| crystal | space group | method | Young's modulus [GPa] |
|---|---|---|---|
| orthorhombic Ag3Zn2 | Immm, no. 71 | ML-r²SCAN | 74 |
| hexagonal TlO | P63/mmc, no. 194 | ML-r²SCAN+rVV10 | 59 |
| YRu4Co2 | Pnma | ML-r²SCAN | 190 |
| KC4N3 | P-1 | ML-r²SCAN | 12 |